Compound	Symmetry	Case	Functional	Remark	Result
Sc₃SiNS	P3̄m1	-	ML-r2SCAN	-	interband ε2 (0.5 eV) 26.8
K₂RbTlF₆	Fm3̄m	-	ML-r2SCAN	-	distance to the next conduction band 4.12 eV
BaCu₂Co	Cmcm	-	ML-r2SCAN	-	lowest plasmon 8.5 eV
InGaAs (In fraction 0.25)/AlAsP (P fraction 0.6875) heterostructure on InP(110)	-	-	ML-HSE06+SOC	-	predicted first layer's gap 0.545 eV
Li₂TlV₂SeO₄	Imm2	-	ML-r²SCAN shifted to the HSE06 gap	-	onset of direct absorption at 1 per μm 1.69 eV
Sr₄Ge₃O₁₀	I4/mmm	-	ML-r²SCAN+rVV10	-	magnetic moment 0.000 μB per atom
Hf₂Sc₂Ga₂SiN₈	P2	evaluated at temperature T = 300 K	ML-r2SCAN	-	median lifetime (heat carriers) 27.1 ps
Ba₂La₁₆Te₆P₉O₃	P2₁/m	-	ML-r²SCAN+rVV10	-	elastic constant (C66) 32.5 GPa
Sr2CuAsN	P21/m	-	ML-r2SCAN	-	Poisson ratio 0.276
TlLuTe₂	R3̄m	erbium incorporated on the lutetium sublattice (Er_Lu), growth conditions giving the lowest defect formation energy	ML-r²SCAN+rVV10 with HSE06 band edges	further charges may be stable	formation energy with Fermi level at valence band top (charge 0) -0.09 eV
Li₅LaSe₄	Immm	-	ML-r2SCAN	-	hole density of states mass 1.70 m_e
In₂CrGaF₈	P1̄	-	ML-r²SCAN+U+rVV10	-	mean field temperature 6.5 K
HfTcFeSb	F4̄3m	-	ML-r2SCAN	-	gap slope with pressure 3 meV/GPa
ordered Ba₀.₅Ca₀.₅YAg₂	R3̄m	-	ML-r2SCAN	-	resistivity times mean free path along worst axis 19.8 ×10⁻¹⁶ Ω m²
SrCu₂O₃	Cmc2₁	-	ML-HSE06	-	predicted band gap with spin-orbit coupling 3.06 eV
La3Ir2Al7	R-3m	-	ML-r2SCAN	-	colour CIELAB (L*) 79.7
InNaZn₄	P6/mmm	-	ML-r2SCAN	-	least unscreened plasma energy over polarisations 5.54 eV
LaGeAl₆	P4/mmm	-	ML-r2SCAN	-	width of hyperbolic range 0.000 eV
Zr₆Si	R3m	-	ML-r²SCAN+rVV10	-	Young's modulus 108 GPa
TaPt₂Rh₄	R3̄m	-	ML-r2SCAN	-	interband ε2 (5 eV) 7.98
Rb2MgZr2As2Se9	I-4	-	ML-r²SCAN+rVV10	-	distance to the next valence band 0.060 eV
Pd3Sn2Sb	Cmcm	-	ML-r2SCAN	-	transverse sound speed 1.86 km/s
YSiTe3	P21/c	-	ML-r²SCAN+rVV10	-	cohesive energy 4.18 eV/atom
Cu7Fe2O8	P21/c	-	ML-HSE06	-	predicted least direct gap 1.79 eV